Estimates from a network trained on simulations:

| compound | space group | case | functional | remark | result |
|---|---|---|---|---|---|
| orthorhombic YMgSiPt₂ | Pmm2 | - | ML-r²SCAN | - | Drude plasma energy ħΩ_p 4.53 eV |
| orthorhombic Zr₂Ti₁₉Al₃₉ intermetallic | Pmm2 | - | ML-r²SCAN | - | shear modulus 91 GPa |
| monoclinic iron(II) pyrophosphate(1 1 0) slab | C2/m | - | ML-RPBE | - | DFT (RPBE) adsorption energy for O* 1.47 eV |
| Y3Pd2Ag3 | Cmcm | - | ML-r2SCAN+rVV10 | - | Drude plasma energy ħΩ_p 3.19 eV |
| CdS0.875Se0.125/Hg0.5Cd0.5S on GaAs(001) | - | - | ML-HSE06 + SOC | this method failed a lab check | E_c(Hg₀.₅Cd₀.₅S) - E_c(CdS₀.₈₇₅Se₀.₁₂₅) -0.59 eV |
| Si(001) contacted by EuSi₂, with segregated Al | - | - | ML-r²SCAN | - | interface energy E_int 1.08 J m-2 |
| Cs2SnP2O7 | P21/c | - | ML-r²SCAN | - | conduction-band effective mass 2.07 m_e |
| glassy aluminum silicon strontium oxynitride (Al₀.₅Si₀.₄₄Sr₀.₀₆O₁.₀₂₉N₀.₄₄₁) | - | - | ML-HSE06 | a learned potential made the glass | predicted bandgap with tail states 4.35 eV |
| hexagonal lanthanum ruthenium carbide LaRu₃C₂ | P6/mmm | - | ML-PBEsol | - | resistivity ρ at 300 K 39.0 uOhm cm |
| monoclinic B₂O(SO₄)₂(1 0 1̄) slab | C2/m | - | ML-r2SCAN+U | - | E_surf 0.17 J m-2 |
| orthorhombic strontium gallium fluoride SrGaF₅ | P2₁2₁2 | selenium incorporated on the fluorine sublattice | ML-HSE06 | further charges may be stable | (0/−) charge transition level above the VBM 4.55 eV |
| orthorhombic lanthanum aluminum telluride LaAlTe₃ | Cmc2₁ | neutral tellurium vacancy defect, Te-rich regime | ML-HSE06+D3 | - | formation energy 2.88 eV |
| orthorhombic In₃O₂F₅ | Pnma | - | ML-r²SCAN | - | formation energy -2.48 eV atom⁻¹ |
| ScRhO3 | R-3 | - | ML-HSE06 | - | predicted VBM–CBM gap 3.47 eV |
| In₀.₁₂₅Ga₀.₈₇₅As/In₀.₁₂₅Ga₀.₈₇₅As₀.₅P₀.₅ heterojunction, (001) orientation, at the in-plane lattice constant of GaAs | - | - | ML-HSE06 + SOC | this method failed a lab check | E_c(In₀.₁₂₅Ga₀.₈₇₅As₀.₅P₀.₅) - E_c(In₀.₁₂₅Ga₀.₈₇₅As) 0.30 eV |
| orthorhombic Ca₃Zn₃Ga₂CuIr₃ | Pmmm | - | ML-r²SCAN | - | shear modulus 36.0 GPa |
| rhombohedral potassium chromium iridium sulfide KCr₃Ir₂S₈(101̄0) slab | R3̄ | - | ML-r²SCAN | - | E_surf 0.82 J m-2 |
| MgTa on top of a-HfO₂ | - | - | ML-r²SCAN | a learned potential made the glass; this method failed a lab check | eWF 3.30 eV |
| GaAs₀.₅₆₂₅Sb₀.₄₃₇₅/Al₀.₆₂₅Ga₀.₃₇₅As₀.₄₃₇₅Sb₀.₅₆₂₅ heterojunction, (110) orientation, at the in-plane lattice constant of InP | - | - | ML-HSE06 + SOC | this method failed a lab check | E_v(GaAs₀.₅₆₂₅Sb₀.₄₃₇₅) - E_v(Al₀.₆₂₅Ga₀.₃₇₅As₀.₄₃₇₅Sb₀.₅₆₂₅) 0.18 eV |
| amorphous SiO2/HfO2 with an oxide layer of 75% Ti and 25% Sn | - | - | ML-r²SCAN | a learned potential made the glass; this method failed a lab check; the HfO2 is largely crystalline | change in threshold voltage -0.130 V |
| orthorhombic ZrAu₂AsP(1 0 0) slab | Pmmn | - | ML-r²SCAN | - | electron work function 4.79 eV |
| ZnAu2SnS4 | C2221 | Zn vacancy | ML-r2SCAN+rVV10 with HSE06 band edges | further charges may be stable | (0/−) charge transition level above the VBM 0.34 eV |
| Ta₃V on top of a-ZrO₂ | - | - | ML-r²SCAN | a learned potential made the glass | rigid work of separation 3.79 J m-2 |
| orthorhombic digallium pentatelluride | Cmc2₁ | interstitial zinc, at the defect's most favorable μ limit | ML-r2SCAN+rVV10 with HSE06 band edges | further charges may be stable | formation energy (E_F = E_g/2) 1.51 eV |
| triclinic Sr₂Ca₂Zn₃(SO₄)F₁₂ | P1 | - | ML-HSE06 | - | predicted VBM–CBM gap 6.39 eV |
| largely disordered Pt₃Sr on top of a-HfO₂ | - | - | ML-r²SCAN | a learned potential made the glass; this method failed a lab check | eWF 4.24 eV |
| AcHBr2 | P63/mmc | - | ML-HSE06+D3 | - | predicted VBM–CBM gap 5.16 eV |
| BeNb on top of a-HfSiO₄ | - | - | ML-r²SCAN | a learned potential made the glass; this method failed a lab check | eWF 4.00 eV |
| cubic Cr₁₁CoMo₅Pt intermetallic | Im3̄m | Cr–Mo exchange defect, charge: 0 | ML-r²SCAN | - | total energy change on exchanging the positions of two nearby atoms -0.04 eV |
| monoclinic gadolinium magnesium zinc oxide Gd₆Mg₄Zn₂O₁₅ | Cm | - | ML-r²SCAN | - | predicted VBM–CBM gap 3.23 eV |
| orthorhombic aluminum gallium fluoride Al₂GaF₁₂ | Cmmm | - | ML-r2SCAN+U+rVV10 | - | predicted VBM–CBM gap 1.32 eV |
| monoclinic In₂AlAsTe₃ | Cm | - | ML-r2SCAN+rVV10 | without LO-TO splitting | highest Γ-point phonon frequency 357 cm^-1 |